Machine-learned estimates follow: all values approximate what the named method would give, and none is a calculation or measurement. Some random noise has been added.

Here the bulk-to-interface segregation energy for nitrogen on a host lattice site sitting between the V3Si film and the Si(110) surface (remark: an idealized interface) is given by ML-estimated DFT-r2SCAN as -1.85 eV.
The ML-estimated DFT-HSE06 data give the binding energy E$_b$ for neutral pair from neutral constituents (energy cost of separating the pair) for Ag on Ge's site next to interstitial N in zinc-blende SiGe (F-43m, an ordered alloy) as about 1.2 eV.
ML-estimated DFT-HSE06 predicts the capture energy (drop in energy on adding one neutral interstitial to the neutral cluster) for interstitial zirconium trapped by the Al4V complex in diamond cubic Si (Fd-3m) to be 1.71 eV.
Here the interface segregation energy (referenced to the dopant inside the semiconductor, negative if the best interface site attracts it) for a single arsenic atom replacing Ge at the interface of Ge(001) with an overlayer of Ag (remark: an idealized interface) is given by ML-estimated DFT-r2SCAN as -1.0 eV.
Note on Ni(001) on SrF2(111) (fluorite type) with 3/4 ML of manganese between them (remark: not checked against measurements): work of separation after relaxation with ML-estimated DFT-r2SCAN is 0.66 J/m².
Method: ML-estimated DFT-HSE06; property: pairing energy (neutral defects, isolated defects minus complex); structure: Cu$_{\mathrm{Si}}$-N$_{\mathrm{Ge}}$ in zincblende Si$_{0.5}$Ge$_{0.5}$ (F$\bar{4}$3m, ordered alloy structure); value: about 1.9 eV.
ML-estimated DFT-HSE06 binding energy of the complex for neutral defects (energy released on pairing) for Bi on Sn's site next to N on O's site in rutile SnO2 (P42/mnm): about 1.9 eV.
For Al on Ce's site next to Mo on Ce's site in ceria (CeO2) (Fm-3m), we find the ML-estimated DFT-HSE06 binding energy (positive if they attract) (between neutral defects) to be 1.1 eV.
The work of separation (relaxed separated slabs minus the joined interface, per unit area, with the impurity on its preferred side) that ML-estimated r2SCAN+rVV10 assigns to the interface between Pd(111) and C-ended WC(0001) (tungsten carbide type) containing 11.4 atoms/nm² of sulfur (remark: this method has passed no lab check, and failed one on pairs that react) is about 1.29 J/m².
Next is the Al3Sc(111)/TiSi2(111) (C54 structure) interface with chromium impurities at 3.0e14 cm⁻² (remark: this method has passed no lab check, and failed one on pairs that react), where ML-estimated r2SCAN+rVV10 puts the relaxed work of adhesion at 2.6 J/m².
